Surrogate-model predictions

Calculations on TiO2 (100) [P4_2/mnm] covered by tetragonal AgYTe2 (101) with estimated r2SCAN+rVV10 yield an interfacial work of separation of 0.71 J/m².

Calculations on orthorhombic Ru4Si3 (001) covered by tetragonal Pd4Se (001) with estimated r2SCAN+rVV10 yield an interfacial work of separation of 3.92 J/m².

With estimated r2SCAN+rVV10, we obtain for Cmcm HfSi2(010) on Im-3m Cr(100) an interfacial work of separation of 3.99 J/m².

Calculations on cubic TaN (100) covered by hexagonal Zr (10-10) with estimated r2SCAN+rVV10 yield an interfacial work of separation of 3.88 J/m².